Estimated by a model fitted to DFT

{"compound": "Si", "system": "S on a lattice site neighboring Li at an interstitial site", "method": "surrogate HSE06", "remark": "shallow levels aren't counted", "charge-state transition level (2+/+) under the CBM [eV]": 1.08}
{"compound": "4H-CSi", "system": "Te substitutional on C neighboring N at an interstitial site", "method": "ML-estimated HSE06", "remark": "shallow levels aren't counted", "charge-state transition level (3+/2+) under the CBM [eV]": 2.92}